Estimated by a model fitted to DFT

Task: estimate the ML-r2SCAN+rVV10 result for P63/mmc Er(10-11) on I4/mmm VNi3(101).
Answer: W_sep 4.19 J m-2

Task: estimate the ML-r2SCAN+rVV10 result for Cmcm LaRh(001) on Fd-3m LaPt2(100).
Answer: W_sep 2.52 J m-2

Task: estimate the ML-r2SCAN+rVV10 result for CaCl2(010) on Mg2NF(001).
Answer: W_sep 0.47 J m-2

Q: What does ML-r2SCAN+rVV10 give for Pt2Si3(0001) on YSF(0001) (remark: this method failed a lab check: work of separation)?
A: The W_sep is 0.9 J m-2.

Task: estimate the ML-r2SCAN+rVV10 result for F-43m BeTe(110) on P4/nmm LaOBr(001).
Answer: W_sep 0.15 J m-2

Task: estimate the ML-r2SCAN+rVV10 result for Fe4N(111) on LaRh2(111).
Answer: W_sep 3 J m-2

Task: estimate the ML-r2SCAN+rVV10 result for CoGe2(110) on RhTe(10-10).
Answer: W_sep 1.64 J m-2

Q: What does ML-r2SCAN+rVV10 give for MoB2(10-14) on RuAl(100)?
A: The W_sep is 5 J m-2.

Task: estimate the ML-r2SCAN+rVV10 result for CuZn(110) deposited on LaGaO3(120) (orthorhombic perovskite type) (remark: this method failed a lab check: a work of adhesion's change between two substrates).
Answer: W_sep 1.15 J m-2

Q: What does ML-r2SCAN+rVV10 give for I4/mcm Zr2Ni(101) on I-42d AgGaS2(110) (remark: this method failed a lab check: work of separation)?
A: The W_sep is 3.14 J m-2.

Q: What does ML-r2SCAN+rVV10 give for MnPt(101) on Co2MnSn(111)?
A: The W_sep is 3.73 J m-2.

Task: estimate the ML-r2SCAN+rVV10 result for Hf3AlN(021) on CsCuO(100) (remark: this method failed a lab check: work of separation).
Answer: W_sep 1.6 J m-2

Task: estimate the ML-r2SCAN+rVV10 result for P63/mmc Er(10-10) on R-3m HgIn(10-14).
Answer: W_sep 2.52 J m-2

Task: estimate the ML-r2SCAN+rVV10 result for Ce(001) deposited on PtCoO2(11−20) (delafossite type) (remark: this method has passed no lab check, and failed one on pairs that react).
Answer: W_sep 4.6 J m-2

Q: What does ML-r2SCAN+rVV10 give for Pm-3m ErMg(110) on Pnma Ru2Si(010)?
A: The W_sep is 3.78 J m-2.

Task: estimate the ML-r2SCAN+rVV10 result for Rh(100) on BaI2(101) (remark: this method failed a lab check: work of separation).
Answer: W_sep 1.12 J m-2

Q: What does ML-r2SCAN+rVV10 give for Nb(100) on Pt(110)?
A: The W_sep is 5.88 J m-2.

Q: What does ML-r2SCAN+rVV10 give for Mn5Ge3(10-10) on SiO2(001) (I-42d) (remark: this method failed a lab check: work of separation)?
A: The W_sep is 1.59 J m-2.

Task: estimate the ML-r2SCAN+rVV10 result for Cmcm NiB(111) on P-62m Pd2Si(0001).
Answer: W_sep 2.79 J m-2

Q: What does ML-r2SCAN+rVV10 give for P4/nmm LaOF(001) on I4/m Ba2CaWO6(110)?
A: The W_sep is 1.3 J m-2.

Task: estimate the ML-r2SCAN+rVV10 result for MoSe2(0001) on MgBe2N2(10-11).
Answer: W_sep 0.44 J m-2

Q: What does ML-r2SCAN+rVV10 give for Fd-3m Gd2Sn2O7(110) on Fd-3m Ca2Ta2O7(110)?
A: The W_sep is 3.12 J m-2.

Q: What does ML-r2SCAN+rVV10 give for PdCoO2(01-12) on Bi2O3(010) (remark: this method failed a lab check: work of separation)?
A: The W_sep is 0.55 J m-2.

Q: What does ML-r2SCAN+rVV10 give for HfTe2(0001) on YNi2(111)?
A: The W_sep is 1.71 J m-2.

Task: estimate the ML-r2SCAN+rVV10 result for C2/m Ni3Sn4(20-1) on P4/nmm CaHI(001) (remark: this method failed a lab check: work of separation).
Answer: W_sep 0.28 J m-2

Task: estimate the ML-r2SCAN+rVV10 result for LaMg2(100) on RbN3(001) (remark: this method failed a lab check: work of separation).
Answer: W_sep 0.8 J m-2

Q: What does ML-r2SCAN+rVV10 give for Pt(110) on NbIr3(110)?
A: The W_sep is 6.75 J m-2.

Task: estimate the ML-r2SCAN+rVV10 result for Pm-3n Nb3Pt(111) on Pm-3n V3Sn(111).
Answer: W_sep 5.15 J m-2

Task: estimate the ML-r2SCAN+rVV10 result for Ba3SnO(110) on SnO(001) (remark: this method failed a lab check: work of separation).
Answer: W_sep 0.47 J m-2

Q: What does ML-r2SCAN+rVV10 give for Bi2Ir2O7(100) on Zr3GeO8(001) (remark: this method failed a lab check: work of separation)?
A: The W_sep is 1.47 J m-2.

Q: What does ML-r2SCAN+rVV10 give for TaAs2(10-1) on TbN(100) (remark: this method failed a lab check: work of separation)?
A: The W_sep is 1.04 J m-2.

Task: estimate the ML-r2SCAN+rVV10 result for Yb(110) on PdSb2(110).
Answer: W_sep 2.6 J m-2